Estimates for ideal, clean interfaces

We ran estimated r2SCAN+rVV10 on MgPd(110) on top of Ca2Ge(100) (remark: this method failed a lab check: work of separation) and found that its work of separation W_sep is 1.29 J/m².